Estimates, from a fitted model

compound | ML-estimated θ_D [K]
Ru0.3Ta0.7Cl2O = 188
cobalt niobium silicide (CoNbSi) (P-62m) = 534
strontium antimonide (SrSb) = 213
La3WO7 = 370
SrAlP = 361
Se3Mo = 208
InCdAsS = 224
iron silicide (FeSi3) = 663
strontium aluminum gallium germanide (SrAl0.95Ga0.05Ge) = 255
Ge2Ir = 255
Na4Au6S5 = 146
Zr20.4Ru5.472Ni0.228Ge3.9 = 306
Sr3Sb4 (I-43d) = 208
CaPbO3 = 380
Yb-W-Sn compound YbW6Sn6 = 307
lithium ruthenium sulfide (LiRuS2) = 338